Q: What does ML-r2SCAN meta-GGA give for Rh<sub>3</sub>Se<sub>2</sub>O<sub>2</sub> (P6<sub>3</sub>)?
A: The ω<sub>p</sub> is 1.98 eV.

Task: estimate the ML-r2SCAN meta-GGA result for Y<sub>3</sub>MgAg<sub>2</sub> (P4/mmm).
Answer: ω<sub>p</sub> 3.85 eV

Task: estimate the ML-r2SCAN meta-GGA result for TaTi<sub>10</sub>Pt<sub>14</sub>W<sub>39</sub> (Amm2).
Answer: ω<sub>p</sub> 3.07 eV

Task: estimate the ML-r2SCAN meta-GGA result for Ba<sub>3</sub>Zn<sub>27</sub>In<sub>5</sub>Cu<sub>18</sub> (Immm).
Answer: ω<sub>p</sub> 4.06 eV

Task: estimate the ML-r²SCAN+rVV10 result for La4AsPSeS (P-1).
Answer: ω<sub>p</sub> 4.00 eV

Task: estimate the ML-r2SCAN meta-GGA result for In<sub>6</sub>CuZn (R3m).
Answer: ω<sub>p</sub> 7.92 eV

Q: What does ML-r2SCAN meta-GGA give for Mg3MnIn (Cmcm)?
A: The ω<sub>p</sub> is 4.32 eV.

Q: What does ML-r2SCAN meta-GGA give for Gd<sub>3</sub>Mg<sub>6</sub>Si<sub>10</sub>P<sub>6</sub>Pt<sub>4</sub> (I4/mmm)?
A: The ω<sub>p</sub> is 2.61 eV.

Task: estimate the ML-r2SCAN meta-GGA result for Tb14AlIn3Se3S (Imm2).
Answer: ω<sub>p</sub> 1.69 eV

Q: What does ML-r2SCAN meta-GGA give for Al<sub>2</sub>B<sub>6</sub>HRu<sub>4</sub>W (P-1)?
A: The ω<sub>p</sub> is 3.06 eV.

Q: What does ML-r2SCAN meta-GGA give for Mg2Zn11 (Pm-3)?
A: The ω<sub>p</sub> is 4.81 eV.

Task: estimate the ML-r²SCAN+rVV10 result for Mg<sub>6</sub>Ga<sub>2</sub>Sn<sub>4</sub>Bi<sub>5</sub>Se<sub>3</sub> (P1).
Answer: ω<sub>p</sub> 2.35 eV

Task: estimate the ML-r2SCAN meta-GGA result for BaPr4EuN7 (P42/mcm, #132).
Answer: ω<sub>p</sub> 1.72 eV

Task: estimate the ML-r2SCAN meta-GGA result for Hf2TaCuPtRh5 (P3m1).
Answer: ω<sub>p</sub> 3.45 eV

Q: What does ML-r²SCAN, from the Fermi surface give for CaRu<sub>4</sub>As<sub>12</sub> (Im-3)?
A: The average plasma frequency is 1.69 eV.

Task: estimate the ML-r2SCAN meta-GGA result for HfZrNi (Ima2).
Answer: ω<sub>p</sub> 2.40 eV

Task: estimate the ML-r2SCAN meta-GGA result for VZn<sub>2</sub> (I4/mmm).
Answer: ω<sub>p</sub> 4.33 eV

Q: What does ML-r2SCAN meta-GGA give for Ba<sub>2</sub>Rh<sub>3</sub>P<sub>4</sub>Ge (P-4m2)?
A: The ω<sub>p</sub> is 3.78 eV.

Task: estimate the ML-r2SCAN meta-GGA result for Hf4FeZn3 (P4/mmm).
Answer: ω<sub>p</sub> 2.80 eV

Task: estimate the ML-r2SCAN meta-GGA result for Np<sub>2</sub>Nb<sub>3</sub>Ru<sub>5</sub>Pt<sub>2</sub>Pb (R-3).
Answer: ħω_p (r²SCAN) 1.98 eV

Q: What does ML-r2SCAN meta-GGA give for SrAuAl<sub>4</sub>Ge<sub>2</sub> (R-3m)?
A: The ω<sub>p</sub> is 3.47 eV.

Q: What does ML-r2SCAN meta-GGA give for Nb<sub>5</sub>Si<sub>2</sub>S<sub>4</sub> (I4/mcm)?
A: The ω<sub>p</sub> is 2.44 eV.

Q: What does ML-r2SCAN meta-GGA give for ErRuGa<sub>3</sub> (Pm-3m)?
A: The ω<sub>p</sub> is 3.40 eV.

Task: estimate the ML-r2SCAN meta-GGA result for Sr<sub>2</sub>MgCu<sub>2</sub>Zn (Ibam).
Answer: ω<sub>p</sub> 4.01 eV